| Crystal | Space group | Functional | r2SCAN band gap with spin-orbit coupling [eV] |
|---|---|---|---|
| orthorhombic K$_5$VAs$_2$O | Cmc2$_1$ | ML-r²SCAN + SOC | 0.72 |
| orthorhombic Sr$_6$Mg$_2$Si$_3$Se$_6$S$_8$ | Ama2 | ML-r²SCAN + SOC | 2.99 |
| monoclinic Mg$_2$MoO$_5$ | P2$_1$/m | ML-r²SCAN + SOC | 2.93 |
| triclinic Si$_{12}$H$_{14}$ClN$_3$ | P$\bar{1}$ | ML-r²SCAN + SOC | 2.58 |
| wadeite (K$_2$ZrSi$_3$O$_9$) | - | ML-r²SCAN + SOC | 5.62 |
| MgB4O6F2 | P41212 | ML-r²SCAN + SOC | 7.42 |
| orthorhombic ordered Rb$_2$Ba$_{0.5}$Ca$_{0.5}$BeSb$_2$ | Ibam | ML-r²SCAN + SOC | 1.19 |
| triclinic CsRbCuRuBr$_6$ | P$\bar{1}$ | ML-r²SCAN + SOC | 0.39 |
| orthorhombic CaYAl$_3$O$_7$ | Cmm2 | ML-r²SCAN + SOC | 5.01 |
| tetragonal Na$_2$AcYTi$_2$O$_8$ | P4/nmm | ML-r²SCAN + SOC | 2.50 |
| Ag3Ge3RuCl18 | Cm | ML-r²SCAN + SOC | 0.53 |
| rhombohedral CsK$_2$TlI$_4$ | R$\bar{3}$m | ML-r²SCAN + SOC | 3.47 |
| rhombohedral Ca$_2$SeI$_2$ | R$\bar{3}$m | ML-r²SCAN + SOC | 3.03 |
| K2Be3S4 | C2/c | ML-r²SCAN + SOC | 3.88 |
| K2BeAsH | P21/m | ML-r²SCAN + SOC | 2.45 |
| orthorhombic C$_4$Li$_6$N$_2$OS | P2$_1$2$_1$2$_1$ | ML-r²SCAN + SOC | 3.65 |